Estimated by a model fitted to DFT

| Formula | Theory | Work of interfacial separation [J/m2] |
|---|---|---|
| FeCo(110)/Fe(100) | surrogate r²SCAN+rVV10 | 4.68 |